Surrogate-model predictions for real and hypothetical materials (not calculations)

We ran ML-r²SCAN on Lu2CAt2 in P-3m1 and found that its hole density of states mass is 1.32 m_e.
When Al4IrPd2 in R-3m is calculated with ML-r²SCAN, the elastic constant (C44) is 81.8 GPa.
We ran ML-HSE06+SOC on InAs/In0.75Al0.25P, coherently strained to (001)-oriented GaP and found that its estimated first layer's gap is 0.308 eV.
We ran ML-r2SCAN with HSE06 band edges on NbB in contact with InAlAs2(001) (remark: this method failed a lab check) and found that its hole barrier is 0.77 eV.